Predictions of a model fitted to DFT for possibly hypothetical materials (not calculations).

INp6 in Cmcm / ML-r2SCAN / net magnetization: 0.001 μ_B/atom
C16H14FeN6O4 in P21/c / ML-r²SCAN+rVV10 / net magnetization: 0.053 μ_B/atom
VPtZn2 in Pbcn, orthorhombic / ML-r2SCAN / net magnetization: 0.000 μ_B/atom
CoGe3Sb5 in Pmmm, orthorhombic / ML-r²SCAN+rVV10 / net magnetization: 0.000 μ_B/atom
Nb3BeB3 in Cmcm, orthorhombic / ML-r2SCAN / net magnetization: 0.000 μ_B/atom
Li2Ta3N4 in P3m1, trigonal / ML-r2SCAN / net magnetization: 0.000 μ_B/atom
Sr3Mo2O9 in C2/c / ML-HSE06 / net magnetization: 0.000 μ_B/atom
NaCuCo2F8 in Cmmm, orthorhombic / ML-r²SCAN+U / net magnetization: 0.210 μ_B/atom